Estimates for ideal, clean interfaces

Crystal  Theory  Remark  Interfacial work of separation [J m⁻²]
R-3m Sb(0001) on Fm-3m LuS(100)  surrogate r²SCAN+rVV10  -  0.9
Pnma Ir2Si(001) on Pm-3n Cr3Si(110)  surrogate r²SCAN+rVV10  -  5.7
NiF₂(100) with a K₂Se₃(110) overlayer  surrogate r²SCAN+rVV10  -  0.5
β-W(111) with a LaPb₃(111) overlayer  surrogate r²SCAN+rVV10  -  3.2
Sn(100) with a CuMnAs(100) overlayer  surrogate r²SCAN+rVV10  -  1.5
ZrSe₂(0001) with a RbBr(100) overlayer  surrogate r²SCAN+rVV10  -  0.2
K₂Te(111) with a V₃Sb(100) overlayer  surrogate r²SCAN+rVV10  this method failed a lab check: work of separation  0.8
Fd-3m HfW2(110) on Cmcm YGe3(010)  surrogate r²SCAN+rVV10  -  4.2
MgCO₃(10-14) with a Ga(100) overlayer  surrogate r²SCAN+rVV10  this method failed a lab check: work of separation  0.4
LaH₂(110) with a ZrPtGe(100) overlayer  surrogate r²SCAN+rVV10  -  2.3
ScPd₃(100) with an Ir₃Ge₇(100) overlayer  surrogate r²SCAN+rVV10  -  3
Fd-3m C(110) on P-3m1 Li2CeN2(0001)  surrogate r²SCAN+rVV10  -  1.1